A fitted model's guesses for real and hypothetical materials (not first-principles results):

We ran ML-r2SCAN with hybrid band edges on amorphous Mg2Sm2O5 deposited on 1L-WSe2 (remark: a learned potential made the glass; this method failed a lab check; 4f levels left out) and found that its ΔEc (barrier for electrons) is 2.5 eV. We ran ML-r2SCAN with hybrid band edges on amorphous Sc0.6Tb0.4O1.5 on monolayer WS2 (remark: a learned potential made the glass; this method failed a lab check; 4f levels left out) and found that its ΔEc (barrier for electrons) is 2.9 eV. When amorphous Sc0.9P0.1O1.6 deposited on GaAs is calculated with ML-r2SCAN with hybrid band edges (remark: a learned potential made the glass; this method failed a lab check), the ΔEc (barrier for electrons) is 2.3 eV. When amorphous Hf0.7Nb0.3O2.15 deposited on GaN is calculated with ML-r2SCAN with hybrid band edges (remark: a learned potential made the glass; this method failed a lab check), the ΔEc (barrier for electrons) is 1.2 eV. We ran ML-r2SCAN with hybrid band edges on amorphous Hf0.7Ti0.3O2 on Ga2AsSb (remark: a learned potential made the glass; this method failed a lab check) and found that its ΔEc (barrier for electrons) is 1.8 eV. When amorphous Ta0.6Mg0.4O1.9 deposited on InAs is calculated with ML-r2SCAN with hybrid band edges (remark: a learned potential made the glass; this method failed a lab check), the ΔEc (barrier for electrons) is 3.1 eV. When amorphous Mg0.7Si0.3O0.95N0.24 deposited on 1L-MoSe2 is calculated with ML-r2SCAN with hybrid band edges (remark: a learned potential made the glass; this method failed a lab check), the ΔEc (barrier for electrons) is 2.5 eV. When amorphous Si0.7Nb0.3O2.15 deposited on 1L-WS2 is calculated with ML-r2SCAN with hybrid band edges (remark: a learned potential made the glass; this method failed a lab check), the ΔEc (barrier for electrons) is 0.9 eV. When amorphous La2Sn2O7 on Ge7Sn is calculated with ML-r2SCAN with hybrid band edges (remark: a learned potential made the glass; this method failed a lab check), the ΔEc (barrier for electrons) is 1.5 eV. When amorphous P0.8Y0.2O2.3 deposited on 4H-SiC is calculated with ML-r2SCAN with hybrid band edges (remark: a learned potential made the glass; this method failed a lab check), the ΔEc (barrier for electrons) is 4.2 eV. We ran ML-r2SCAN with hybrid band edges on amorphous Zr0.7Pb0.3O1.22N0.52 on 4H-SiC (remark: a learned potential made the glass; this method failed a lab check) and found that its ΔEc (barrier for electrons) is -0.4 eV. When amorphous Ta2O5 deposited on 1L-WS2 is calculated with ML-r2SCAN with hybrid band edges (remark: a learned potential made the glass; this method failed a lab check), the ΔEc (barrier for electrons) is 0.6 eV. We ran ML-r2SCAN with hybrid band edges, after melting in r2SCAN on amorphous Al0.6Hf0.4O1.7 deposited on Si (remark: this method failed a lab check) and found that its ΔEc (barrier for electrons) is 1.6 eV. When amorphous Sc0.8Si0.2O1.6 on 4H-SiC is calculated with ML-r2SCAN with hybrid band edges (remark: a learned potential made the glass; this method failed a lab check), the ΔEc (barrier for electrons) is 1.1 eV. When amorphous Sn0.9Y0.1O1.95 deposited on GaP is calculated with ML-r2SCAN with hybrid band edges (remark: a learned potential made the glass; this method failed a lab check), the ΔEc (barrier for electrons) is -1.4 eV. We ran ML-r2SCAN with hybrid band edges on amorphous Nd2Ge2O7 deposited on GaN (remark: a learned potential made the glass; this method failed a lab check; 4f levels left out) and found that its ΔEc (barrier for electrons) is 1.4 eV.